ML estimates for possibly hypothetical materials (not first-principles results)

Cd2 Hg1 S2 Se1 in Cmc2₁, No. 36, 300 K; ML-r2SCAN+rVV10; percentage contribution of tunneling to thermal conductivity: 13
Cs1 Mn1 S2 in C2/m, No. 12, 300 K; ML-r2SCAN+rVV10; percentage contribution of tunneling to thermal conductivity: 4
F10 La3 Lu1 O3 Th1 in P2₁2₁2, No. 18, 300 K; ML-r²SCAN; percentage contribution of tunneling to thermal conductivity: 29
Ag2 Hg1 S1 Sn1 Te3 in Cm, No. 8, 300 K; ML-r2SCAN+rVV10; percentage contribution of tunneling to thermal conductivity: 23